a-Al<sub>0.43</sub>Co<sub>0.42</sub>B<sub>0.15</sub>; ML-r²SCAN (remark: a learned potential made the glass); formation energy: -0.17 eV per atom
Si<sub>3</sub>Sn<sub>2</sub>Te<sub>9</sub>S<sub>2</sub>(110) slab (C2/c); ML-r2SCAN+rVV10; ionization potential (IP): 5.21 eV
C22H12S4 (C2/c); ML-r2SCAN+rVV10; m<sub>h</sub>*: 4.4 m0
FeZnV<sub>4</sub>(110) slab (P4/mmm); ML-r²SCAN; electron work function: 4.55 eV
glassy Zn<sub>0.51</sub>Sn<sub>0.42</sub>Ga<sub>0.07</sub>O<sub>1.455</sub>; ML-r2SCAN+rVV10 (remark: a learned potential made the glass); Young's modulus: 115 GPa
TaV5InMo9 (Pm-3n), (100) surface; ML-r²SCAN; electron work function: 4.10 eV
lanthanum cobaltite (LaCoO<sub>3</sub>) (C2/c), (11-1)-oriented surface, from the bulk band edges; ML-r²SCAN; ionization potential (IP): 5.03 eV
Ra2CaMoO6 (Fm-3m); ML-HSE; clamped-ion dielectric permittivity ε(∞): 4.26